Estimates for ideal, clean interfaces

Pt (111) deposited on Sc2O2S (0001); ML-r2SCAN+rVV10 (remark: this method failed a lab check: work of separation); work of separation: 0.99 J/m²
Pa-3 CuS2(100) on F-43m GaAs(100); ML-r2SCAN+rVV10 (remark: this method failed a lab check: work of separation); work of separation: 1.16 J/m²
NbAu2 (10-10) deposited on CoSn2 (100); ML-r2SCAN+rVV10; work of separation: 3.16 J/m²
Pnnm CrB4(101) on P42/n Zr3Si(100); ML-r2SCAN+rVV10; work of separation: 3.96 J/m²
Al(111) on Sr-ended SrHfO3(010) (orthorhombic perovskite structure); ML-r2SCAN+rVV10 (remark: this method failed a lab check: a work of adhesion's change between two substrates); work of separation: 1.11 J/m²
monoclinic BiVO4 (11-1) deposited on MoSe2 (0001); ML-r2SCAN+rVV10; work of separation: 0.32 J/m²
NdHg (100) deposited on PtAs2 (100); ML-r2SCAN+rVV10 (remark: this method failed a lab check: work of separation); work of separation: 2.86 J/m²
Ti (10-11) deposited on YSi (001); ML-r2SCAN+rVV10; work of separation: 2.92 J/m²